Estimated by a model fitted to DFT

Task: estimate the ML-predicted r2SCAN+rVV10 result for hexagonal MoC (10$\bar{1}$0)/hexagonal MoN (11$\bar{2}$0).
Answer: work of separation 4.08 J/m^2

Q: What does ML-predicted r2SCAN+rVV10 give for Fd-3m YNi2(100) on P63mc AlN(10-10) (remark: this method failed a lab check: work of separation)?
A: The work of separation is 2.75 J/m^2.

Q: What does ML-predicted r2SCAN+rVV10 give for cubic LiAlSi (110)/monoclinic MgMoO$_{4}$ (110)?
A: The work of separation is 0.5 J/m^2.

Q: What does ML-predicted r2SCAN+rVV10 give for tetragonal MoSi$_{2}$ (101)/cubic Na$_{2}$S (110) (remark: this method failed a lab check: work of separation)?
A: The work of separation is 0.77 J/m^2.

Q: What does ML-predicted r2SCAN+rVV10 give for cubic YIr$_{2}$ (110)/hexagonal TaSi$_{2}$ (10$\bar{1}$0)?
A: The work of separation is 4.94 J/m^2.

Q: What does ML-predicted r2SCAN+rVV10 give for orthorhombic YCuS$_{2}$ (001)/trigonal La$_{2}$O$_{2}$S (0001)?
A: The work of separation is 0.62 J/m^2.

Task: estimate the ML-predicted r2SCAN+rVV10 result for tetragonal Ta$_{2}$Si (112)/rhombohedral MgPdF$_{6}$ (0001) (remark: this method failed a lab check: work of separation).
Answer: work of separation 5.49 J/m^2

Task: estimate the ML-predicted r2SCAN+rVV10 result for cubic TiC (100)/cubic K$_{2}$SnCl$_{6}$ (100) (remark: this method failed a lab check: work of separation).
Answer: work of separation 0.25 J/m^2

Q: What does ML-predicted r2SCAN+rVV10 give for hexagonal Y$_{5}$Ge$_{3}$ (0001)/hexagonal Zr$_{5}$Al$_{3}$C (0001)?
A: The work of separation is 3.76 J/m^2.

Q: What does ML-predicted r2SCAN+rVV10 give for trigonal Ta$_{2}$C (01$\bar{1}$1)/TaN (11$\bar{2}$0) (P$\bar{6}$2m)?
A: The work of separation is 3.78 J/m^2.

Task: estimate the ML-predicted r2SCAN+rVV10 result for tetragonal IrO$_{2}$ (100)/orthorhombic NiSb$_{2}$ (010).
Answer: work of separation 1.73 J/m^2

Q: What does ML-predicted r2SCAN+rVV10 give for cubic GeTe (110)/rhombohedral Sr$_{2}$NBr (10$\bar{1}$4)?
A: The work of separation is 0.88 J/m^2.

Q: What does ML-predicted r2SCAN+rVV10 give for R-3m RbDyS2(0001) on P63mc CuI(10-10)?
A: The work of separation is 0.3 J/m^2.

Task: estimate the ML-predicted r2SCAN+rVV10 result for Pm-3m PrMg(100) on P4/nmm CuMnAs(001).
Answer: work of separation 2.74 J/m^2

Task: estimate the ML-predicted r2SCAN+rVV10 result for rhombohedral TlErS$_{2}$ (0001)/orthorhombic Ca$_{2}$SnO$_{4}$ (010).
Answer: work of separation 0.47 J/m^2

Q: What does ML-predicted r2SCAN+rVV10 give for cubic Li (110)/rhombohedral SnSb$_{2}$Te$_{4}$ (0001) (remark: this method failed a lab check: work of separation)?
A: The work of separation is 1.71 J/m^2.

Task: estimate the ML-predicted r2SCAN+rVV10 result for cubic NdSe (100)/orthorhombic As$_{2}$O$_{5}$ (100) (remark: this method failed a lab check: work of separation).
Answer: work of separation 2.9 J/m^2

Task: estimate the ML-predicted r2SCAN+rVV10 result for tetragonal CuPN$_{2}$ (110)/rhombohedral YI$_{3}$ (0001).
Answer: work of separation 0.32 J/m^2

Task: estimate the ML-predicted r2SCAN+rVV10 result for Pm-3m LuMg(110) on R-3m RbLuO2(0001) (remark: this method failed a lab check: work of separation).
Answer: work of separation 0.28 J/m^2

Task: estimate the ML-predicted r2SCAN+rVV10 result for cubic Ra (100)/tetragonal MnIr (110).
Answer: work of separation 1.88 J/m^2

Q: What does ML-predicted r2SCAN+rVV10 give for cubic Pt (111)/tetragonal Cr$_{5}$B$_{3}$ (001)?
A: The work of separation is 5.96 J/m^2.

Q: What does ML-predicted r2SCAN+rVV10 give for Fm-3m Co2MnSi(110) on P6/mmm YB2(11-20)?
A: The work of separation is 3.14 J/m^2.

Q: What does ML-predicted r2SCAN+rVV10 give for tetragonal YSi$_{2}$ (001)/cubic Li$_{2}$O (111) (remark: this method failed a lab check: work of separation)?
A: The work of separation is 0.73 J/m^2.

Task: estimate the ML-predicted r2SCAN+rVV10 result for cubic NdSe (100)/cubic MgPd (100).
Answer: work of separation 1.89 J/m^2

Task: estimate the ML-predicted r2SCAN+rVV10 result for tetragonal In (001)/orthorhombic Y$_{4}$C$_{5}$ (110).
Answer: work of separation 1.44 J/m^2

Q: What does ML-predicted r2SCAN+rVV10 give for tetragonal Pd$_{4}$S (001)/tetragonal CaO$_{2}$ (001) (remark: this method failed a lab check: work of separation)?
A: The work of separation is 1.07 J/m^2.

Task: estimate the ML-predicted r2SCAN+rVV10 result for Rh(001) on BeAl2O4(101) (olivine structure) (remark: this method failed a lab check: a work of adhesion's change between two substrates).
Answer: work of separation 1.91 J/m^2

Task: estimate the ML-predicted r2SCAN+rVV10 result for Im-3m Ta(110) on Cmcm BaPd(111).
Answer: work of separation 2.4 J/m^2

Task: estimate the ML-predicted r2SCAN+rVV10 result for orthorhombic Sb$_{2}$Se$_{3}$ (100)/rhombohedral LaCuO$_{2}$ (01$\bar{1}$2).
Answer: work of separation 0.47 J/m^2

Q: What does ML-predicted r2SCAN+rVV10 give for cubic MgAu (110)/tetragonal TmOI (001) (remark: this method failed a lab check: work of separation)?
A: The work of separation is 0.49 J/m^2.

Q: What does ML-predicted r2SCAN+rVV10 give for cubic NbRh$_{3}$ (111)/trigonal SiO$_{2}$ (10$\bar{1}$0) (remark: this method failed a lab check: work of separation)?
A: The work of separation is 3.12 J/m^2.

Task: estimate the ML-predicted r2SCAN+rVV10 result for tetragonal Ca$_{3}$BN$_{3}$ (110)/rhombohedral AlF$_{3}$ (0001).
Answer: work of separation 1.29 J/m^2